Within ML-DFT (r2SCAN), amorphous Co77Cu11C12 (remark: a learned potential made the glass) is found to have a formation energy of 0.23 eV/atom.
Within ML-r2SCAN+rVV10, amorphous HfAlOxNy (Hf:Al = 57:43, O:N = 66:34) (remark: a learned potential made the glass) is found to have a formation energy of -2.80 eV/atom.
amorphous W0.78Si0.22O2.78 was studied in ML-r2SCAN+rVV10 (remark: a learned potential made the glass), where its formation energy equals -2.34 eV/atom.
Within ML-DFT (r2SCAN), B35Co59Cr6 glass (remark: a learned potential made the glass) is found to have a formation energy of -0.02 eV/atom.
amorphous SnYZrSiOxNy (Sn:Y:Zr:Si = 33:31:22:14, O:N = 70:30) was studied in ML-r2SCAN+rVV10 (remark: a learned potential made the glass), where its formation energy equals -2.47 eV/atom.
B22Co72Ta6 glass was studied in ML-DFT (r2SCAN) (remark: a learned potential made the glass), where its formation energy equals -0.01 eV/atom.
Within ML-DFT (r2SCAN), Ni56Si10Ta34 glass (remark: a learned potential made the glass) is found to have a formation energy of -0.22 eV/atom.
Within ML-r2SCAN+rVV10, amorphous In0.56Mg0.26Al0.18O1.37 (remark: a learned potential made the glass) is found to have a formation energy of -2.28 eV/atom.
amorphous S73Te27 was studied in ML-r2SCAN+rVV10 (remark: a learned potential made the glass), where its formation energy equals 0.13 eV/atom.
amorphous S86Sn7Hf7 oxide was studied in ML-r2SCAN+rVV10 (remark: a learned potential made the glass), where its formation energy equals -1.84 eV/atom.
Within ML-r2SCAN+rVV10, amorphous Hf33H18Nb36N13 at 2.413 g/cm³ (remark: a learned potential made the glass) is found to have a formation energy of -0.39 eV/atom.
Within ML-DFT (r2SCAN), B16Co11Fe69W4 glass (remark: a learned potential made the glass) is found to have a formation energy of 0.08 eV/atom.
Within ML-r2SCAN+rVV10, amorphous Al0.5Hf0.3Ta0.2O1.85 (remark: a learned potential made the glass) is found to have a formation energy of -3.33 eV/atom.
Fe71P12Si17 glass was studied in ML-DFT (r2SCAN) (remark: a learned potential made the glass), where its formation energy equals -0.14 eV/atom.
Within ML-r2SCAN+rVV10, amorphous LaTiOxNy (La:Ti = 69:31, O:N = 86:14) (remark: a learned potential made the glass) is found to have a formation energy of -3.37 eV/atom.
B23Ni38Ta39 glass was studied in ML-DFT (r2SCAN) (remark: a learned potential made the glass), where its formation energy equals -0.22 eV/atom.